Values estimated by a neural network:

Crystal & Space group & Case & Theory & Remark & Result \\
\hline
RbDyS$_2$(11$\bar{2}$0)/rhombohedral MoS$_2$(0001) heterostructure & - & - & ML-r²SCAN+rVV10 with HSE06 band edges & 4f levels left out & VBM of RbDyS$_2$ relative to MoS$_2$ 0.12 eV \\
Ca$_4$P$_2$O$_9$(10$\bar{3}$) & P2$_1$/m & - & ML-r²SCAN+U & - & ionisation energy 5.78 eV \\
BaSe(100)/rhombohedral GeTe(11$\bar{2}$0) heterostructure & - & - & ML-r²SCAN+rVV10 with HSE06 band edges & - & VBM of BaSe relative to GeTe -1.21 eV \\
amorphous Ta46Si45Ti9 oxynitride with 19% N & - & - & ML-r²SCAN & a learned potential made the glass & formation energy per atom -2.52 eV atom⁻¹ \\
amorphous (Y$_2$O$_3$)$_{0.545}$(TiO$_2$)$_{0.374}$(La$_2$O$_3$)$_{0.081}$ & - & - & ML-r²SCAN+rVV10 & a learned potential made the glass & gravimetric density 5.06 g/cm3 \\
CeCoGeH(112) & P4/nmm & - & ML-r²SCAN & - & WF 3.41 eV \\
BiOF(001)/CdTe(110) heterostructure & - & - & ML-r²SCAN+rVV10 with HSE06 band edges & - & VBM of BiOF relative to CdTe -2.59 eV \\
CaCd$_2$Po$_3$ & Cmc2$_1$ & - & ML-r²SCAN+rVV10 & - & effective mass of electrons 0.108 m0 \\
InBiS$_3$ & C2/m & - & ML-r²SCAN+rVV10 & without LO-TO splitting & highest Γ-point phonon frequency 317 cm⁻¹ \\
InMoO$_4$ & C2/c & - & ML-r²SCAN and HSE06 & - & ε(0) 23.9 \\
BL TiTe & - & - & ML-r²SCAN+rVV10 & this method failed a lab check & work of separation W$_{sep}$ 0.397 J m-2 \\
amorphous Sb$_{17}$Se$_{69}$S$_{14}$ & - & - & ML-r²SCAN+rVV10 & a learned potential made the glass & Young's modulus E 14.7 GPa \\
1L-α-In$_2$Se$_3$ (octahedral In down) contacted by IrTe$_2$ & - & - & ML-r²SCAN+rVV10 with HSE06 band edges & this method failed a lab check & electron barrier height -0.16 eV \\
beryllium molybdate (BeMoO$_4$) & P2$_1$/c & 300 K & ML-r²SCAN & - & k$_L$ (no isotope scattering) 2.09 W/m·K \\
Cs$_3$BAs$_2$(11$\bar{1}$) & C2/c & from the bulk band edges & ML-HSE & - & ionisation energy 2.98 eV \\
Cs$_3$Na$_2$SnSb$_3$ & Cmce & - & ML-r²SCAN+rVV10 & - & effective mass of electrons 0.72 m0 \\
Ta$_3$Pb/a-ZrO$_2$ gate stack & - & - & ML-r²SCAN & a learned potential made the glass; this method failed a lab check & effective work function 4.11 eV \\
LaSc0.75Lu0.25O3/Ba0.5Pb0.5Hf0.25Ti0.75O3 on SrTiO3(001) & - & - & an ML model of a dielectric-dependent hybrid+SOC & this method failed a lab check & VBM of LaSc$_{0.75}$Lu$_{0.25}$O$_3$ relative to Ba$_{0.5}$Pb$_{0.5}$Hf$_{0.25}$Ti$_{0.75}$O$_3$ -0.40 eV \\
Ca$_4$Ta$_2$O$_9$ & P2$_1$/c & W incorporated on the Ta sublattice & ML-HSE & further charges may be stable & transition level ε(-1/0) measured from the VBM 4.59 eV \\
SrRhPdGa$_2$ & P4/nmm & neutral Ga vacancy defect, Ga-rich chemical potentials & ML-r²SCAN & - & ΔE$_f$ 1.89 eV \\
triclinic Zn$_{4}$CsP$_{3}$ & P1, triclinic & at 300 K & ML-r²SCAN & - & k$_L$ (no isotope scattering) 1.64 W/m·K \\
C$_4$H$_6$N$_4$O$_4$(1$\bar{1}$1) & P$\bar{1}$ & from the bulk band edges & ML-HSE & - & ionisation energy 7.18 eV \\
BaTm$_2$Zn$_8$Cd$_2$O$_{14}$ & P3 & - & ML-r²SCAN & - & bulk modulus B$_0$ 132 GPa \\
Ba$_3$Sc$_2$O$_5$Te & P4/mmm & - & ML-HSE & - & predicted energy band gap 2.81 eV \\